Estimated by a model fitted to DFT

| crystal | theory | remark | work of separation per unit area [J/m^2] |
|---|---|---|---|
| W2C(111) [Pbcn] deposited on InTaO4(11-1) [P2/c] | ML-estimated r2SCAN+rVV10 | this method failed a lab check: work of separation | 2.39 |
| Ti(10-10) [P63/mmc] deposited on InGaAs2(100) [P-4m2] [zincblende (110)] | ML-estimated r2SCAN+rVV10 | this method failed a lab check: work of separation | 2.91 |
| Pbam Bi2Al4O9(010) on I4mm BaSrTi2O6(100) [perovskite (110)] | ML-estimated r2SCAN+rVV10 | - | 0.47 |
| CdSe(10-10) [P63mc] deposited on BaMg2Sb2(0001) [P-3m1] | ML-estimated r2SCAN+rVV10 | - | 0.69 |
| YPd3(111) [Pm-3m] deposited on SiO2(001) [I-42d] | ML-estimated r2SCAN+rVV10 | this method failed a lab check: work of separation | 2.25 |
| CsCl(110) [Pm-3m] deposited on La2O2Te(103) [I4/mmm] | ML-estimated r2SCAN+rVV10 | - | 0.45 |
| HfO2(011) [Pbca] deposited on BeSe(110) [F-43m] | ML-estimated r2SCAN+rVV10 | - | 1.67 |
| ScPt(110) [Pm-3m] deposited on Ta2N(0001) [P-31m] | ML-estimated r2SCAN+rVV10 | - | 3.72 |
| Ti3InN(100) [Pm-3m] deposited on Cu2CdSiTe4(001) [I-42m] | ML-estimated r2SCAN+rVV10 | this method failed a lab check: work of separation | 2.23 |
| ZrTe2(0001) [P-3m1] deposited on PbBr2(100) [Pnma] | ML-estimated r2SCAN+rVV10 | this method failed a lab check: work of separation | 0.15 |
| Cmcm VB(010) on P63/mmc AuSn(0001) | ML-estimated r2SCAN+rVV10 | - | 3.47 |
| TiN(100) [Fm-3m] deposited on K2Se(110) [Fm-3m] | ML-estimated r2SCAN+rVV10 | this method failed a lab check: work of separation | 0.5 |
| HfB2(11-20) [P6/mmm] deposited on Au(100) [Fm-3m] | ML-estimated r2SCAN+rVV10 | - | 3.29 |
| Ag(111) [Fm-3m] deposited on Ti3O(0001) [P-31c] | ML-estimated r2SCAN+rVV10 | - | 3.55 |
| TmMg(100) [Pm-3m] deposited on ZrB2(11-20) [P6/mmm] | ML-estimated r2SCAN+rVV10 | - | 3.45 |
| Ba3SnO(111) [Pm-3m] deposited on LaCd(100) [Pm-3m] | ML-estimated r2SCAN+rVV10 | - | 1.53 |
| RbF(100) [Fm-3m] deposited on MgSe(100) [Fm-3m] | ML-estimated r2SCAN+rVV10 | - | 0.5 |
| Pt2B(0001) [P63/mmc] deposited on Ti5Si3(0001) [P63/mcm] | ML-estimated r2SCAN+rVV10 | - | 3.76 |
| CuBSe2(110) [I-42d] deposited on TeO2(100) [P41212] | ML-estimated r2SCAN+rVV10 | - | 0.34 |
| Pd16S7(110) [I-43m] deposited on KCl(110) [Fm-3m] | ML-estimated r2SCAN+rVV10 | this method failed a lab check: work of separation | 0.73 |
| MnPd(110) [P4/mmm] deposited on Fe2B(101) [I4/mcm] | ML-estimated r2SCAN+rVV10 | - | 3.3 |
| Cu(111) [Fm-3m] deposited on ZrTe2(0001) [P-3m1] | ML-estimated r2SCAN+rVV10 | - | 1.15 |
| Sc5Si3(0001) [P63/mcm] deposited on Sb(0001) [R-3m] | ML-estimated r2SCAN+rVV10 | - | 1.82 |
| ZrRu(100) [Pm-3m] deposited on TiO2(100) [P42/mnm] | ML-estimated r2SCAN+rVV10 | this method failed a lab check: work of separation | 2.81 |